Estimated by a model fitted to DFT

| Crystal | Functional | Remark | Work of separation [J/m2] |
|---|---|---|---|
| ZrIr3(111) [Pm-3m] with a NbP(001) [I41md] overlayer | ML-predicted r2SCAN+rVV10 | - | 4.91 |
| ZrCl2(0001) [R3m] with a Mo3Si(111) [Pm-3n] overlayer | ML-predicted r2SCAN+rVV10 | this method failed a lab check: work of separation | 0.63 |
| AgCl(110) [Fm-3m] with a MnF2(100) [P42/mnm] overlayer | ML-predicted r2SCAN+rVV10 | - | 0.39 |
| R-3m Bi(01-12) on Pnma YScO3(100) | ML-predicted r2SCAN+rVV10 | this method failed a lab check: work of separation | 0.5 |
| P6422 TaSi2(10-10) on Pnma SrRuO3(100) | ML-predicted r2SCAN+rVV10 | - | 3.11 |
| SnSe2(0001) [P-3m1] with a LiTaO3(11-20) [R3c] overlayer | ML-predicted r2SCAN+rVV10 | - | 0.32 |
| W(110) [Pm-3n] with a Co(100) [Fm-3m] overlayer | ML-predicted r2SCAN+rVV10 | - | 5.08 |
| MnO2(100) [P42/mnm] with a BaZnF4(010) [Cmc21] overlayer | ML-predicted r2SCAN+rVV10 | - | 0.91 |
| LaPd3(100) [Pm-3m] with a TaRu(101) [P4/mmm] overlayer | ML-predicted r2SCAN+rVV10 | - | 4.09 |
| Nb3S4(10-10) [P63/m] with an AcH2(110) [Fm-3m] overlayer | ML-predicted r2SCAN+rVV10 | - | 1.4 |
| ZnO(10-10) [P63mc] with a NbGa3(112) [I4/mmm] overlayer | ML-predicted r2SCAN+rVV10 | this method failed a lab check: work of separation | 1.57 |
| P4132 Mo3Al2C(100) on Ccce AuSn4(010) | ML-predicted r2SCAN+rVV10 | - | 2.34 |
| Fe3C(110) [Pnma] with a Pd(100) [Fm-3m] overlayer | ML-predicted r2SCAN+rVV10 | - | 4.11 |
| MnF2(110) [P42/mnm] with a CdAs2(110) [I4122] overlayer | ML-predicted r2SCAN+rVV10 | - | 0.5 |
| Nb3B2(100) [P4/mbm] with a Fe(110) [Im-3m] overlayer | ML-predicted r2SCAN+rVV10 | - | 5.06 |
| Pm-3m ErMg(110) on I-42d CuGaS2(101) | ML-predicted r2SCAN+rVV10 | this method failed a lab check: work of separation | 2.39 |
| GeO2(100) [P42/mnm] with a CdSnAs2(110) [I-42d] overlayer | ML-predicted r2SCAN+rVV10 | - | 0.53 |
| SiC(110) [F-43m] with a WN(0001) [P-6m2] overlayer | ML-predicted r2SCAN+rVV10 | this method failed a lab check: work of separation | 4.51 |
| MgH2(110) [P42/mnm] with a PtO2(100) [Pnnm] overlayer | ML-predicted r2SCAN+rVV10 | - | 3.35 |
| Pm-3m ScPt(110) on P42/mnm TiO2(100) | ML-predicted r2SCAN+rVV10 | this method failed a lab check: work of separation | 1.49 |
| Cu2GeTe3(010) [Imm2] with a W(110) [Im-3m] overlayer | ML-predicted r2SCAN+rVV10 | - | 2.35 |
| I-42d AgGaSe2(101) on C2/m AlWO4(20-1) | ML-predicted r2SCAN+rVV10 | - | 0.73 |
| Rh(111) [Fm-3m] with a Ni3Sn4(100) [C2/m] overlayer | ML-predicted r2SCAN+rVV10 | - | 3.27 |
| Fm-3m Au(110) on R-3m HgIn(10-14) | ML-predicted r2SCAN+rVV10 | - | 2 |